{"formula": "rhombohedral Mg₅Sr₅Li₄Cs₆H₃₀", "sg": "R3̄m", "xc": "ML-r2SCAN", "high-frequency dielectric constant ε∞ (r2SCAN)": 3.5}